# Learned estimates of DFT results for materials that may not exist (not calculations)

DyOF (P4/nmm, no. 129), native O interstitial (O_{i}), growth conditions most conducive to defect formation; ML-r2SCAN with HSE06 band edges (remark: further charges may be stable); defect formation energy with E_F halfway between the VBM and CBM: 1.09 eV
GaSe (R3m, no. 160), N-for-Se substitution (N_{Se}), growth conditions most conducive to defect formation; ML-r2SCAN+rVV10 with HSE06 band edges (remark: further charges may be stable); defect formation energy with E_F halfway between the VBM and CBM: 1.37 eV
ZrCaSi2O7 (C2, no. 5), Tm-for-Ca substitution (Tm_{Ca}), growth conditions most conducive to defect formation; ML-r2SCAN with HSE06 band edges (remark: further charges may be stable); defect formation energy with E_F halfway between the VBM and CBM: -0.77 eV
BaMo4O16P2 (I-42m, no. 121), Nb-for-Mo substitution (Nb_{Mo}), growth conditions most conducive to defect formation; ML-r2SCAN with HSE06 band edges (remark: further charges may be stable); defect formation energy with E_F halfway between the VBM and CBM: 1.50 eV
BaAl₄S₇ (Pmn2₁), Bi substitutional on Al, defect formation energy minimized over growth conditions; ML-r2SCAN with HSE06 band edges (remark: further charges may be stable); defect formation energy with E_F halfway between the VBM and CBM: 0.92 eV
LiCa7O16 (P1, no. 1), O vacancy (V_{O}); an ML model of the study of a defect (r2SCAN, against HSE06's band edges) (remark: further charges may be stable); energy of formation of the defect with the Fermi energy at the gap centre, in the growth limit that favours it: 0.29 eV
In2Sc4O9 (P-3c1, no. 165), Cl-for-O substitution (Cl_{O}), growth conditions most conducive to defect formation; ML-r2SCAN with HSE06 band edges (remark: further charges may be stable); defect formation energy with E_F halfway between the VBM and CBM: 1.66 eV
HfKS2F (P2_1/m, no. 11), Sc-for-Hf substitution (Sc_{Hf}), growth conditions most conducive to defect formation; ML-r2SCAN with HSE06 band edges (remark: further charges may be stable); defect formation energy with E_F halfway between the VBM and CBM: 0.55 eV